Please note that all values here are machine-learned estimates of the indicated method's results, not actual calculations or measurements. Some random noise has been added.

Next is Se at a site normally held by Si at an interface site in the LaRh3/Si(111) stack (remark: an idealized interface), where ML-r2SCAN puts the energy of segregation (dopant at the optimal interface site minus dopant in the semiconductor) at -2.1 eV.
For the VGe2/Si(001) interface with Ge substituting for Si (remark: an idealized interface), the interface segregation energy (lowest-energy interface site minus semiconductor bulk site) at the ML-r2SCAN level of theory is -0.18 eV.
System: an interstitial Sc atom at the boundary between Ge(111) and a film of ZrSi2 (remark: an idealized interface); functional: ML-r2SCAN; dopant segregation energy: -2.06 eV.
The ML-r2SCAN value of the segregation energy (dopant energy at the best interface site minus that inside the semiconductor) for an interstitial Pd atom where Re (hcp) meets Ge(110) (remark: an idealized interface) is -1.95 eV.
Evaluating the best-site segregation energy for ScIr2 on SiGe(110) with Hf at an interstitial site at the interface (remark: an idealized interface) with ML-r2SCAN gives about -3.0 eV.
Note on a single Ti interstitial in the interfacial region of Ir2Si/Ge(110) (remark: an idealized interface): solute segregation energy (energy with the dopant at its preferred interface site less that with it in the semiconductor) with ML-r2SCAN is -3.3 eV.
Evaluating the dopant segregation energy (positive if the dopant prefers the semiconductor interior to every interface site) for Zr5Ge3 on Ge(110) with a single Be atom replacing Ge at the interface (remark: an idealized interface) with ML-r2SCAN gives -0.69 eV.
The table lists the ML-r2SCAN bulk-to-interface segregation energy for Mg on a host lattice site at the plane of contact between Nb3Pt (relaxed from COD 1538015) and Si(110) (remark: an idealized interface) as about -2.8 eV.
Here the energy of segregation (dopant at the optimal interface site minus dopant in the semiconductor) for the Al interstitial at the Ru2Si/Ge(111) interface (remark: an idealized interface) is given by ML-r2SCAN as -2.5 eV.
Turning to the LaSi2 (ThSi2 type)/SiGe(110) interface with a single Mn interstitial (remark: an idealized interface), the ML-r2SCAN segregation energy (minimum dopant energy over interface sites minus its energy within the semiconductor) amounts to about -1.8 eV.
Within ML-r2SCAN, the segregation energy (energy change on moving the dopant from inside the semiconductor to its most stable interface site) for the Si-on-Ge substitution in the interfacial region of Hf2Si (CuAl2 type)/Ge(001) (remark: an idealized interface) comes to -0.1 eV.
The ML-r2SCAN segregation energy (best interface site versus semiconductor bulk, negative values favour pile-up) for an extra F atom between lattice sites at the interface between CuS2 and Si(001) (remark: an idealized interface) is -1.5 eV.
Applied to an interface between YGa6 (relaxed from COD 1523759) and SiGe(110) containing the S interstitial (remark: an idealized interface), ML-r2SCAN gives the dopant segregation energy (best interface site relative to the semiconductor interior, negative if the interface is preferred) as about -3.7 eV.
ML-r2SCAN segregation energy (minimum dopant energy over interface sites minus its energy within the semiconductor) for the PdGa (relaxed from COD 8103055)/Si(110) heterointerface hosting an extra vanadium atom between lattice sites (remark: an idealized interface): -1.33 eV.
